Neither calculated nor measured, every value below is a machine-learned model's estimate of what the named method would find. Some random noise has been added.

For Be on Ge's site next to Mn on Ge's site in alpha-quartz GeO2 (P3121), the binding energy (neutral defects, energy cost of separating the pair) expected from ML-estimated HSE06 is 3.0 eV.
Property: relaxed film-substrate work of separation; system: the Bi (0001)/MgB-terminated MgB2 (10-14) (aluminium diboride type) boundary decorated with a sheet density of 7.8e14 N atoms per cm² (remark: this method has passed no lab check, and failed one on pairs that react); ML-estimated r2SCAN+rVV10 value: 0.61 J m⁻².
Applied to the Fe interstitial in the interfacial region of Sn (white tin)/Si (001) (remark: an idealized interface), ML-estimated r²SCAN gives the segregation energy per dopant atom as -0.94 eV.
System: Co at an interstitial site at the interface that Si (001) forms with SixGe1−xO2 (x = 0.7) (remark: an idealized interface; a learned potential made the glass); functional: ML-estimated r²SCAN; segregation energy: about -0.2 eV.
The relaxed adhesion energy (work per area to split the interface, minimized over which surface keeps the impurity) for a film of Ag (001) on Ta-terminated TaN (0001) (ε-TaN structure) with F at 0.20 monolayer coverage at the interface (remark: not checked against measurements), according to ML-estimated r²SCAN, is 2.00 J m⁻².
Next is Si-I containing one C atom in an interstitial position attached to a vacant site bordered by two C in substitutional positions, where ML-estimated HSE06 puts the neutral-interstitial binding energy at about 3.09 eV.
Entry for an extra C atom between lattice sites at the PrYO3/Ge (001) interface (remark: an idealized interface; a learned potential made the glass): ML-estimated r²SCAN segregation energy per dopant atom = -2.1 eV.
ML-estimated HSE06 complex binding energy (neutral pair from neutral constituents, isolated defects minus complex) for the Cl(Te)-Bi(Cd) complex in CdTe: 0.5 eV.
ML-estimated HSE06 predicts the binding energy (positive if they attract) (between neutral defects) for the Mn_Zn-Sb_Se complex in cubic ZnSe to be 2.9 eV.
With exchange and correlation described by ML-estimated HSE06, the Eb (positive means attraction) for neutral pair from neutral constituents for Bi on Ga's site next to Zr on Ga's site in zinc-blende GaAs (F-43m) is about 0.67 eV.
The ML-estimated r²SCAN work of separation for the Pb (111)/B-terminated VB2 (0001) (aluminium diboride type) junction incorporating S at a dose of 1.0e15 cm^-2 (remark: not checked against measurements) is about 0.39 J m⁻².
With ML-estimated HSE06, the association energy for neutral defects (positive if bound) for interstitial Cl adjacent to interstitial C in α-Ge is 0.9 eV.
Turning to the Sc_Si–Hf_i center in zincblende Si0.5Ge0.5 (compositionally ordered alloy), the ML-estimated HSE06 association energy (positive means attraction) for neutral defects amounts to 1.9 eV.
ML-estimated r2SCAN+rVV10 predicts the relaxed work of separation (impurity left on the energetically preferred surface) for an overlayer of CuAu (101) on MoO2 (-101) (tugarinovite type) with N at a dose of 6.5e14 cm^-2 at the buried interface (remark: this method has passed no lab check, and failed one on pairs that react) to be 1.0 J m⁻².
For an interface holding F impurities at 8.8e14 cm⁻² between Pd (111) and HfO2 (210) (polar orthorhombic hafnia structure) (remark: not checked against measurements), ML-estimated r²SCAN gives the relaxed work of adhesion as 1.14 J m⁻².
For interstitial Ag at the interface that SiGe (001) forms with ScTaO4 (remark: an idealized interface; a learned potential made the glass), the bulk-to-interface transfer energy (dopant energy at the best interface site minus that in the semiconductor) expected from ML-estimated r²SCAN is -2.2 eV.
Method: ML-estimated r²SCAN; property: segregation energy; structure: one Fe atom in an interstitial position at the junction of Hf3Ge2 and Si (001) (remark: an idealized interface); value: -2.5 eV.
Note on Sn (100) on YF3 (010) (β-YF3 type) with 13.6 atoms of Mn per square nanometre between them (remark: not checked against measurements): relaxed adhesion energy (work per area to split the interface, minimized over which surface keeps the impurity) with ML-estimated r²SCAN is 0.57 J m⁻².
